Machine-learning estimates for real and hypothetical materials.

monoclinic RhSi3Sr (Pm, monoclinic)
functional: ML-DFT-r2SCAN
electrical resistivity at 300 K: 34 μΩ-cm

hexagonal HoIr3P2 (P6/mmm, hexagonal)
functional: ML-DFT-r2SCAN
electrical resistivity at 300 K: 58 μΩ-cm

orthorhombic PtSeTe2 (Cmcm, orthorhombic)
functional: ML-PBEsol with spin–orbit coupling
electrical resistivity at 300 K: 41 μΩ-cm

Sc5SiSe5 (Cm)
functional: ML-DFT-r2SCAN
electrical resistivity at 300 K: 30 μΩ-cm

monoclinic C6Ga2Zr9 (P2/m, monoclinic)
functional: ML-DFT-PBEsol
electrical resistivity at 300 K: 39 μΩ-cm

hexagonal Ga4InMn (P63mc, hexagonal)
functional: ML-DFT-PBEsol
electrical resistivity at 300 K: 53 μΩ-cm

orthorhombic Ag4Pt5Sm (Cmmm, orthorhombic)
functional: ML-DFT-r2SCAN
electrical resistivity at 300 K: 9 μΩ-cm

orthorhombic CNbTi2 (Cmcm, orthorhombic)
functional: ML-DFT-r2SCAN
electrical resistivity at 300 K: 30 μΩ-cm